compound	space group	case	method	remark	result
La2Pd4GaP3	No. 115	-	ML-r²SCAN	-	estimated band gap 0.00 eV
Os impurity in Au at T = 400 K	-	-	ML-r²SCAN	-	segregation free energy at grain boundaries (ΔF_seg) -0.11 eV
ZnSe2O5	Pbcn	Cl on O's site	ML-r2SCAN with HSE06 band edges	further charges may be stable	(+/0) charge transition level above the VBM 2.42 eV
Au2(SeO3)2(SeO4)	Cmc21	Ni on Au's site	ML-HSE06	further charges may be stable	(0/-) charge transition level above the VBM 1.58 eV
aluminum silicon oxynitride glass (Al0.57Si0.43O0.513N0.802)	-	-	ML-r2SCAN+rVV10	a learned potential made the glass	E 201 GPa
F-43m CdTe(110) on R-3m NaRhO2(10-14)	-	-	ML-r2SCAN+rVV10	this method failed a lab check	work of separation W_sep 0.64 J m-2
sulvanite-type Cu3VSe4	-	Tb on Cu's site, in the growth that favours it most	ML-r2SCAN with HSE06 band edges	further charges may be stable	E_form (EF at midgap) 2.60 eV
Nb5Te4(100)/Cu3PSe4(010) interface	-	-	ML-r2SCAN+rVV10	this method failed a lab check	work of separation W_sep 0.28 J m-2
ScIrZn(001) slab	No. 63	-	ML-r²SCAN	-	surface energy per unit area 1.62 J m-2
AcLa16Gd7O24	No. 71	-	ML-r2SCAN+rVV10, from the Fermi surface	-	⟨ωp⟩ 3.08 eV
PtSb on top of H-terminated diamond(100)	-	-	ML-r2SCAN with HSE06 band edges	this method failed a lab check	n-type SBH 4.91 eV
ordered Ti0.125Hf0.875O2	No. 81	-	ML-r²SCAN	-	average lattice thermal conductivity κL at room temperature without isotope scattering (Boltzmann transport equation, r2SCAN) 3.5 W/m-K
Pt3Ga on CdS(10-10)	-	-	ML-r²SCAN	-	interface energy per unit area 0.91 J m-2
La2Ni3Ti	No. 26	-	ML-r²SCAN	-	bulk modulus B0 81 GPa
Ta0.67Bi0.22Si0.11O2.23 glass	-	-	ML-r2SCAN+rVV10	a learned potential made the glass	density (d) 7.32 g/cm^3
SrSnO3/SrZr0.5Sn0.5O3 interface on K0.5Ag0.5Nb0.75Sb0.25O3(001)	-	-	an ML model of a dielectric-dependent hybrid with spin–orbit coupling	this method failed a lab check	valence-band edge of SrSnO3 above that of SrZr0.5Sn0.5O3 -0.02 eV
ordered Cd0.75Hg0.25Te	No. 57	temperature: 300	ML-r2SCAN+rVV10	-	average lattice thermal conductivity κL at room temperature without isotope scattering (Boltzmann transport equation, r2SCAN) 0.67 W/m-K
Ru	No. 194	dilute-limit Al incorporation	ML-r²SCAN	-	dissolution energy from the elemental solute -0.64 eV
WS2(0001) with a FePt(100) overlayer	-	-	ML-r2SCAN+rVV10 with HSE06 band edges	this method failed a lab check	n-type SBH 0.59 eV
AlGaAs2(112) [zincblende (110)]/BaMg2P2(10-11) heterojunction	-	-	ML-r2SCAN+rVV10 with HSE06 band edges	-	valence-band edge of AlGaAs2 above that of BaMg2P2 0.18 eV
Ti3Ir8(33-2) slab	No. 12	-	ML-r²SCAN	-	surface energy per unit area 2.77 J m-2
RbZrAsSe(0001) slab	No. 160	-	ML-r²SCAN	-	VBM depth below vacuum 1.33 eV
Ba0.5Pb0.5Hf0.25Sn0.75O3/KTa0.25Nb0.75O3 interface on Ba0.5Pb0.5Hf0.25Sn0.75O3(001)	-	-	an ML model of a dielectric-dependent hybrid with spin–orbit coupling	this method failed a lab check	valence-band edge of Ba0.5Pb0.5Hf0.25Sn0.75O3 above that of KTa0.25Nb0.75O3 -0.15 eV
Bi12TiO20	No. 197	-	ML-r²SCAN	-	average lattice thermal conductivity κL at room temperature without isotope scattering (Boltzmann transport equation, r2SCAN) 1.04 W/m-K